Output of a DFT surrogate (not simulated directly)

orthorhombic ordered MnAl<sub>0.4</sub>Ga<sub>0.6</sub>Ir (space group Cmmm) was studied in ML-r2SCAN meta-GGA, where its G equals 87 GPa.
CrPTe (space group P213) was studied in ML-r2SCAN meta-GGA, where its G equals 63 GPa.
Within ML-r2SCAN meta-GGA, Ir6GeGa (space group P-6m2) is found to have a G of 96 GPa.
CsY4As2Te3 (space group P4/mbm) was studied in ML-r²SCAN+rVV10, where its G equals 30.1 GPa.
trigonal AlBeLiF<sub>6</sub> (space group P-31c) was studied in ML-r2SCAN meta-GGA, where its G equals 46.3 GPa.
tetragonal Al<sub>4</sub>Ga<sub>2</sub>Ru (space group I4/mmm) was studied in ML-r2SCAN meta-GGA, where its G equals 53 GPa.
Within ML-r²SCAN+rVV10, orthorhombic NiCuS<sub>2</sub> (space group Pmn2<sub>1</sub>) is found to have a G of 29.4 GPa.
Zr6NiGe2 (space group P-62m) was studied in ML-r2SCAN meta-GGA, where its G equals 63 GPa.
tetragonal Ti<sub>7</sub>Ta<sub>18</sub> (space group I4/mmm) was studied in ML-r2SCAN meta-GGA, where its G equals 51 GPa.
Within ML-r²SCAN+rVV10, ScGa2Br5 (space group C2/c) is found to have a G of 8.1 GPa.
Within ML-r2SCAN meta-GGA, hexagonal PIr<sub>3</sub> (space group P6<sub>3</sub>/mmc) is found to have a G of 123 GPa.
tetragonal Zn<sub>8</sub>AgCu<sub>4</sub> (space group I4/mmm) was studied in ML-r2SCAN meta-GGA, where its G equals 46.8 GPa.
tetragonal Ru<sub>4</sub>MnTa<sub>3</sub> (space group P4/mmm) was studied in ML-r2SCAN meta-GGA, where its G equals 106 GPa.
Within ML-r²SCAN+rVV10, cubic SnYb<sub>3</sub>O (space group Pm-3m) is found to have a G of 55 GPa.
tetragonal VZr<sub>4</sub>N<sub>4</sub> (space group I4/m) was studied in ML-r2SCAN meta-GGA, where its G equals 136 GPa.
tetragonal C<sub>5</sub>Fe<sub>4</sub>Cu (space group P4/mmm) was studied in ML-r2SCAN meta-GGA, where its G equals 110 GPa.